{"formula": "Sr2Ni6GaSi", "sg": "No. 12", "xc": "ML-r2SCAN", "total solar absorptance of an opaque surface [%]": 41.6}
{"formula": "Pr2FeCuNi2Ag", "sg": "No. 156", "xc": "ML-r2SCAN", "interband imaginary permittivity ε″ at 0.5 eV": 73}
{"formula": "LaMg6Zn2", "sg": "No. 123", "xc": "ML-r2SCAN", "lowest unscreened intraband plasma energy over electric-field directions [eV]": 4.82}
{"formula": "Ge4InSe5", "sg": "C2/m", "xc": "ML-r2SCAN", "lowest unscreened intraband plasma energy over electric-field directions [eV]": 2.33}
{"formula": "Ca4In2Te2Se5", "sg": "No. 127", "xc": "ML-r2SCAN and r2SCAN+rVV10", "ε0 − ε∞": 9.5}
{"formula": "Y4RhIn12", "sg": "Im-3m", "xc": "ML-r2SCAN", "longitudinal wave velocity [km/s]": 4.06}
{"formula": "Sr2NTaO6", "sg": "P21/c", "case": "at 300 K", "xc": "ML-r2SCAN+U", "κL [W m-1 K-1]": 2.06}
{"formula": "B3MnCl8", "sg": "I-42m", "xc": "ML-r2SCAN shifted to the HSE06 gap", "Vd": 39.1}